SrS₂ (001) covered by Ag (111) was studied in ML-r2SCAN+rVV10 with HSE06 band edges (remark: this method failed a lab check), where its hole barrier equals 0.89 eV.
Within ML-r2SCAN+rVV10 with HSE06 band edges, Pm-3m ZrRu(110) on R-3m KErTe2(0001) (remark: this method failed a lab check; 4f levels left out) is found to have a hole barrier of -0.25 eV.
Within ML-r2SCAN+rVV10 with HSE06 band edges, InF₃ (011̄2) covered by PtTe (0001), fit 2 (remark: this method failed a lab check) is found to have a hole barrier of 5.77 eV.
Within ML-r2SCAN+rVV10 with HSE06 band edges, ZnF₂ (100) covered by WC (101̄1), fit 3 (remark: this method failed a lab check) is found to have a hole barrier of 4.91 eV.
LaBr₃ (101̄1) covered by ZrRu (100) was studied in ML-r2SCAN+rVV10 with HSE06 band edges (remark: this method failed a lab check), where its hole barrier equals 3.30 eV.
Within ML-r2SCAN+rVV10 with HSE06 band edges, Ba₂ZrS₄ (001) covered by Ca (111) (remark: this method failed a lab check) is found to have a hole barrier of 2.38 eV.
Within ML-r2SCAN+rVV10 with HSE06 band edges, SnF₄ (001) covered by CoSi₂ (111) (remark: this method failed a lab check) is found to have a hole barrier of 5.45 eV.
Within ML-r2SCAN+rVV10 with HSE06 band edges, MgO (100) covered by Ag₂F (101̄0) (remark: this method failed a lab check) is found to have a hole barrier of 2.10 eV.